Properties predicted by machine learning (not first-principles results):

- a-Ge27Se27Si22Te24: an ML model of a learned potential density 4.24 g/cm³
- rhombohedral CaPdInSn [R3m, no. 160]: ML-HSE06 estimated band gap 0.00 eV
- Rh3LaAl4 [P4/mmm], (112) surface: ML-r²SCAN work function 4.00 eV
- amorphous Zr61Si39 oxide: ML-r²SCAN (remark: a learned potential made the glass) static dielectric constant 13.4